ML estimates for materials that may not exist.

[ML-r²SCAN+rVV10] NiPSe2S2(001) surface in P-1, from the bulk band edges: ionization potential = 5.71 eV
[ML-r²SCAN+rVV10 with HSE06 band edges] P4/mmm TiAl(101) on R-3m Ba3As2O8(0001) (remark: this method failed a lab check): electron Schottky barrier = 1.15 eV
[ML-r²SCAN+rVV10] melt-quenched amorphous Ga21Si79 (remark: a learned potential made the glass): density (d) = 3.95 g/cm3
[ML-HSE06] KCd2AlO4 in I-42m: predicted electronic band gap = 2.74 eV
[ML-r2SCAN] TiV in Cmme: Drude plasma energy ħΩ_p = 3.09 eV
[ML-r²SCAN+rVV10 with HSE06 band edges] RhGeTe3 in R-3, H_i defect (remark: further charges may be stable): E(0/+1) - E_VBM = 0.35 eV
[ML-r2SCAN] CaNiRh2O5 in R3c: predicted electronic band gap = 0.79 eV
[an ML model of a dielectric-dependent hybrid+SOC] Ba0.5Ca0.5HfO3–Ba0.5Pb0.5Hf0.75Ti0.25O3 heterointerface, coherently strained to (001)-oriented CaTiO3 (remark: this method failed a lab check): valence band discontinuity ΔEv (positive if higher in the first layer) = -1.12 eV